Surrogate-model predictions for materials that may not exist

ML-r²SCAN run on Si3InBi5 (C2/c), (21-1) surface finished: surface energy σ = 0.30 J m⁻²
ML-r²SCAN with HSE06's shift run on amorphous GeSbSe (atomic ratio Ge:Sb:Se = 8:22:70) (remark: a learned potential made the glass; this method failed a lab check) finished: predicted optical band gap (Tauc) = 1.41 eV
ML-r²SCAN+rVV10 run on amorphous Al71Si22Hf7 oxynitride with 22% N (remark: a learned potential made the glass) finished: energy of formation from the elements = -2.73 eV per atom
an ML model of a dielectric-dependent hybrid+SOC run on sodium antimonate/KTa₀.₇₅Nb₀.₂₅O₃ heterojunction grown on SrTiO₃(001) (remark: this method failed a lab check) finished: conduction band offset Ec(KTa₀.₇₅Nb₀.₂₅O₃) − Ec(NaSbO₃) = 0.81 eV
ML-r²SCAN+rVV10 on a learned potential's paths run on rhombohedral As (arsenic) (#166), As vacancy migration, path: the easiest finished: migration barrier = 0.48 eV
ML-r²SCAN+rVV10 with HSE06 band edges run on gold (001)/lead(II) oxide (001) finished: n-type Schottky barrier = 0.97 eV
ML-r²SCAN+rVV10 run on amorphous B–Al–Ta–O (13.2 at.% B, 11.8 at.% Al, 10.7 at.% Ta and 64.3 at.% O) (remark: a learned potential made the glass) finished: mass density ρm = 4.50 g cm⁻³
ML-r²SCAN with HSE06 band edges run on VN on Ge(111) (remark: this method failed a lab check) finished: n-type Schottky barrier = 0.72 eV
ML-r²SCAN+rVV10 run on Al2GeTe (I-42d), (102) surface finished: surface energy σ = 0.82 J m⁻²
ML-r²SCAN+rVV10 run on triclinic Ga₁₃N₅O₃₂ (#2) finished: incompressibility = 121 GPa
ML-r²SCAN run on tetragonal Fe₄CoBi₂ (#140) finished: predicted VBM–CBM gap = 0.00 eV
ML-r²SCAN run on triclinic Na₂N₃O₁₀ (#2) finished: hole mass = 15.0 mₑ
ML-r²SCAN run on orthorhombic NaZnSnPS (#62), (110)-oriented surface finished: surface energy σ = 0.44 J m⁻²
ML-r²SCAN run on triclinic BeIn₉Se₁₃(SeH)₃ (#1), (210)-oriented surface finished: surface energy σ = 0.32 J m⁻²
ML-r²SCAN+rVV10 run on Pb(111) on Mo-ended SrMoO3(001) (cubic perovskite structure) (remark: this method failed a lab check) finished: interfacial cleavage energy = 0.96 J m⁻²
ML-r²SCAN+rVV10 run on amorphous Se47Nb31N22 oxynitride with 49% N (remark: a learned potential made the glass) finished: energy of formation from the elements = -1.09 eV per atom
ML-r²SCAN+rVV10 run on orthorhombic Cs₂AuPS₄ (#57) finished: electron effective mass m* = 0.71 mₑ
ML-r²SCAN+rVV10 run on single-layer tin selenide contacted by iridium (111) finished: unrelaxed work of separation W_sep = 1.81 J m⁻²
ML-r²SCAN run on orthorhombic Y₄PS₂ (#47) finished: room-temperature resistivity = 72 μΩ cm
ML-r²SCAN run on cubic RaSrMgWO₆ (#216) finished: predicted VBM–CBM gap = 3.34 eV
ML-HSE run on monoclinic Ca₈Y₈Cu₈Se₂₁S₃ (#10) finished: predicted VBM–CBM gap = 1.74 eV
ML-r²SCAN run on orthorhombic PdAg (#69) finished: incompressibility = 141 GPa
ML-r²SCAN on a learned potential's paths run on hexagonal BaOs₂Al₉ (#191), Ba vacancy migration, path: the easiest finished: migration barrier = 1.78 eV
ML-HSE run on monoclinic Au(NO₂)(NO₃)₄ (nitryl tetranitratoaurate) (#14) finished: electronic dielectric constant = 2.66
ML-r²SCAN+rVV10 run on In2GeTe6 (C2/c) finished: electron effective mass m* = 0.71 mₑ
ML-r²SCAN run on orthorhombic Mg₆Si₂P₃N₁₁ (#18), at a temperature of 300 K finished: monoisotopic lattice thermal conductivity = 23.5 W/(m K)
ML-r²SCAN run on rhombohedral Na₅Mg₈As₂P₅ (#166) finished: predicted VBM–CBM gap = 1.82 eV
ML-r²SCAN with HSE06 band edges run on monoclinic Ag₂Al₂Te₃S (#5), missing Al atom (remark: further charges may be stable) finished: (0/+) level relative to the valence band maximum = 0.43 eV
ML-HSE run on amorphous SnSeS (atomic ratio Sn:Se:S = 42:48:10) (remark: a learned potential made the glass) finished: predicted band gap excluding tail states = 1.88 eV
ML-r²SCAN with HSE06 band edges run on tantalum disulfide/gallium arsenide (001) Schottky contact (remark: this method failed a lab check) finished: n-type Schottky barrier = 0.77 eV
ML-r²SCAN+rVV10 run on amorphous C:H (71 at.% C and 29 at.% H, ρ = 3.081 g/cm³) (remark: a learned potential made the glass) finished: Young's modulus = 665 GPa
ML-r²SCAN run on tetragonal Li₂TiSiNiBMo (#119), neutral missing Ni atom, Ni-rich finished: formation energy = 2.41 eV